In4Ca8Cd7CrP12 (P1) / ML-r²SCANh / maximum local moment m_max 3.64 μB
Sn2Y6AsS3 (C2/m) / ML-r²SCAN+rVV10 / width of the photon-energy range with hyperbolic dispersion 0.000 eV
Y4Sb6PdPt (I-4m2) / ML-r²SCAN / C12 60 GPa
SrNdAlGeO6 (C2/c) / ML-r²SCAN / D_calc 6.33 g/cm3
CaEuCsF6 (Imma) / ML-r²SCAN shifted to the HSE06 gap / photon energy hν at the 1 per micron onset of direct absorption 5.30 eV
Pd4NiTl4Mg3F20 (Cm) / ML-r²SCAN+U / C33 73 GPa
RbLaOSe (P4/nmm) / ML-r²SCAN / vib. free energy (1000 K) -442 meV atom⁻¹
TiMn2Al3 (Cmmm) / ML-r²SCAN / universal anisotropy 1.11
IrPtBa2N2 (Pmmm) / ML-r²SCAN / Debye sound velocity vD 2.53 km s⁻¹
Sn4CuK3 (Pmmn) / ML-r²SCAN / combined IR intensity of all vibrational modes 431 km/mol
Mn3V8SnAs3Au (C2/m) / ML-r²SCAN / net magnetic moment μ 0.001 μB per atom
In2BaTe2Se2 (F222) / ML-r²SCAN+rVV10 / predicted slope of Eg versus the natural logarithm of volume 0.64 eV
Ga2NaI6 (C2) / ML-r²SCAN+U+rVV10 / m*_DOS (electrons) 2.17 m_0
Al4Br3F9 (P6_3), evaluated at temperature T = 300 K / ML-r²SCAN / 4ph percentage of the scattering rate of heat-carrying modes 12.5
Y6W6C (Fd-3m) / ML-r²SCAN / elastic modulus 138 GPa
Hf4InN3 (Pm-3m) / ML-GGA-PBEsol / DOS(EF) 0.357 per eV per atom
TlNpO5C (P6_3/mmc) / ML-r²SCAN / predicted direct gap Eg^dir 1.82 eV
W3Cu13 (Amm2) / ML-r²SCAN / predicted fundamental gap including spin–orbit effects 0.00 eV
MnSc2CeSe6 (P2_1/m) / ML-r²SCAN+rVV10 / spin polarization of the density of states at the Fermi level 99 %
Pt3RhMg4 (Pmm2) / ML-r²SCAN / position of the lowest plasmon resonance 15.1 eV
Zn2Cu3Ca (Cmcm) / ML-r²SCAN / imaginary part of the interband dielectric function at 2 eV 12.4
Hg3AsBr3 (Pm) / ML-r²SCAN+rVV10 / formation energy per atom including spin-orbit coupling -0.39 eV per atom
La(HSiO2)3 (R3m) / ML-r²SCAN / maximum e31,f of a clamped film 0.288 C/m²
Al5Rb17O16 (Cm) / ML-r²SCAN+SOC / r2SCAN band gap with spin-orbit coupling 2.66 eV